Compound & Space group & Functional & Result \\
\hline
Ag3Ga2AlSe6 & I-4 & ML-HSE06 & electronic permittivity 6.59 \\
KBa$_{2}$BiPS$_{7}$ & C2/c, monoclinic & ML-HSE06 & electronic permittivity 4.91 \\
Lu$_{3}$BiO$_{6}$ & R$\bar{3}$, rhombohedral & ML-r2SCAN & electronic permittivity 4.56 \\
LuInSO$_{6}$ & P$\bar{3}$1c, trigonal & ML-r2SCAN+U and HSE06 & electronic permittivity 3.56 \\
LiAuGeS3 & Cc & ML-r2SCAN & electronic permittivity by r2SCAN 5.84 \\
LaCr$_{3}$Se$_{6}$ & P2$_{1}$/m, monoclinic & ML-r2SCAN & electronic permittivity by r2SCAN 12.1 \\
Li$_{3}$Co(SiO$_{3}$)(PO$_{4}$) & P2$_{1}$, monoclinic & ML-r2SCAN+U and HSE06 & electronic permittivity 2.61 \\
Mg$_{4}$B$_{6}$O$_{12}$Se & I$\bar{4}$3m, cubic & ML-r2SCAN & electronic permittivity 2.95 \\